Within ML-r2SCAN+rVV10, non-crystalline yttrium zirconium titanium tellurium oxide (Y<sub>0.73</sub>Zr<sub>0.1</sub>Ti<sub>0.09</sub>Te<sub>0.08</sub>O<sub>1.635</sub>) (remark: a learned potential made the glass) is found to have a Young's modulus of 111 GPa. amorphous Fe68B27Hf5 was studied in ML-r2SCAN meta-GGA (remark: a learned potential made the glass; the modulus is about 15% above a fully relaxed glass's), where its Young's modulus equals 187 GPa. Within ML-r2SCAN+rVV10, amorphous Si51Ni41P8 oxide (remark: a learned potential made the glass) is found to have a Young's modulus of 69 GPa. amorphous Al40B38Mg22 oxynitride with 7% N was studied in ML-r2SCAN+rVV10 (remark: a learned potential made the glass), where its Young's modulus equals 102 GPa. Within ML-r2SCAN+rVV10, non-crystalline La<sub>25</sub>Zr<sub>8.6</sub>Hf<sub>7.4</sub>O<sub>38.4</sub>N<sub>20.7</sub> (remark: a learned potential made the glass) is found to have a Young's modulus of 91 GPa. Within ML-r2SCAN meta-GGA, a-Ta-Hf-P-Al (19 at.% Hf, 16 at.% P and 9 at.% Al, balance Ta) (remark: a learned potential made the glass; the modulus is about 15% above a fully relaxed glass's) is found to have a Young's modulus of 161 GPa. a-Zr-Ti-Ta-Si (13 at.% Ti, 12 at.% Ta and 12 at.% Si, balance Zr) was studied in ML-r2SCAN meta-GGA (remark: a learned potential made the glass; the modulus is about 15% above a fully relaxed glass's), where its Young's modulus equals 91 GPa. Within ML-r2SCAN+rVV10, amorphous Al82Hf13B5 oxynitride with 15% N (remark: a learned potential made the glass) is found to have a Young's modulus of 164 GPa. Within ML-r2SCAN+rVV10, amorphous Zr37Hf38Al25 oxide (remark: a learned potential made the glass) is found to have a Young's modulus of 146 GPa. Within ML-r2SCAN+rVV10, non-crystalline Te-As-Ge (25 at.% As and 24 at.% Ge, balance Te) (remark: a learned potential made the glass) is found to have a Young's modulus of 22.4 GPa. a-Ca-Zr-Ni (21 at.% Zr and 8 at.% Ni, balance Ca) was studied in ML-r2SCAN meta-GGA (remark: a learned potential made the glass; the modulus is about 15% above a fully relaxed glass's), where its Young's modulus equals 21.3 GPa. Within ML-r2SCAN+rVV10, amorphous C35Ge48B17 at 2.400 g/cm³ (remark: a learned potential made the glass) is found to have a Young's modulus of 167 GPa. Within ML-r2SCAN+rVV10, amorphous Sb31Se55Te14 (remark: a learned potential made the glass) is found to have a Young's modulus of 19.8 GPa. non-crystalline Se-Ge-Te (31 at.% Ge and 7 at.% Te, balance Se) was studied in ML-r2SCAN+rVV10 (remark: a learned potential made the glass), where its Young's modulus equals 15.3 GPa. Within ML-r2SCAN+rVV10, non-crystalline silicon aluminum zirconium oxide (Si<sub>0.64</sub>Al<sub>0.23</sub>Zr<sub>0.13</sub>O<sub>1.885</sub>) (remark: a learned potential made the glass) is found to have a Young's modulus of 76 GPa. Within ML-r2SCAN+rVV10, amorphous Te54Bi40B4Si2 oxide (remark: a learned potential made the glass) is found to have a Young's modulus of 42.1 GPa.